Task: estimate the ML-DFT-r2SCAN result for Sr2Au3In4Si2 (Cmmm).
Answer: shear modulus 28 GPa

Q: What does ML-DFT-r2SCAN give for Y3Hf9N11 (R-3m)?
A: The energy of formation is -1.9 eV per atom.